Machine-learning estimates, not calculations

estimated r2SCAN+rVV10 predicts that cubic LaBi(100) covered by cubic Co₂MnSn(100) has an ideal work of separation (W_sep) of 2.2 J/m2.